Machine-learning estimates, not calculations

ML-r2SCAN+rVV10 run on P42/mnm CoGa3(100) on P-3m1 Ta2C(0001) finished: work per unit area to separate the interface into two free surfaces = 3.99 J/m2
ML-r2SCAN+rVV10 run on Cu2HgGeS4 (103) grown on GaAs (110) finished: work per unit area to separate the interface into two free surfaces = 0.7 J/m2
ML-r2SCAN+rVV10 run on YRh2 (110) grown on Pd16S7 (110) finished: work per unit area to separate the interface into two free surfaces = 3.47 J/m2
ML-r2SCAN+rVV10 run on Ca2PI (10-14) grown on HfPdSn (100) finished: work per unit area to separate the interface into two free surfaces = 1.69 J/m2
ML-r2SCAN+rVV10 run on YCo5 (10-10) grown on TiC (100) finished: work per unit area to separate the interface into two free surfaces = 3.18 J/m2
ML-r2SCAN+rVV10 run on CuSe2 (001) grown on MgSiN2 (100) (remark: this method failed a lab check: work of separation) finished: work per unit area to separate the interface into two free surfaces = 1.61 J/m2
ML-r2SCAN+rVV10 run on rhombohedral LaAlO3 (10-14) grown on Te (10-10) finished: work per unit area to separate the interface into two free surfaces = 0.39 J/m2
ML-r2SCAN+rVV10 run on DyH2 (111) grown on La4Ti3O12 (01-12) (remark: this method failed a lab check: work of separation) finished: work per unit area to separate the interface into two free surfaces = 1.23 J/m2
ML-r2SCAN+rVV10 run on I-42m Cu2ZnSiTe4(001) on I-43m Ca4Al6O13(100) finished: work per unit area to separate the interface into two free surfaces = 0.56 J/m2
ML-r2SCAN+rVV10 run on PrCd (111) grown on PaAs2 (001) finished: work per unit area to separate the interface into two free surfaces = 1.8 J/m2
ML-r2SCAN+rVV10 run on ZrGe (001) grown on CoSi2 (110) finished: work per unit area to separate the interface into two free surfaces = 2.47 J/m2
ML-r2SCAN+rVV10 run on Y2BiO2 (103) grown on Si (110) (remark: this method failed a lab check: work of separation) finished: work per unit area to separate the interface into two free surfaces = 1.57 J/m2
ML-r2SCAN+rVV10 run on R-3m Ti5Al2C3(0001) on I4/mcm Hf2Ge(101) finished: work per unit area to separate the interface into two free surfaces = 3.51 J/m2
ML-r2SCAN+rVV10 run on R-3m Ti8C5(01-12) on Fm-3m Pt(100) finished: work per unit area to separate the interface into two free surfaces = 4.85 J/m2
ML-r2SCAN+rVV10 run on WS2 (0001) grown on CaCl2 (010) finished: work per unit area to separate the interface into two free surfaces = 0.15 J/m2
ML-r2SCAN+rVV10 run on I4/mcm CoSn2(100) on P63/mmc Sm(0001) finished: work per unit area to separate the interface into two free surfaces = 2.46 J/m2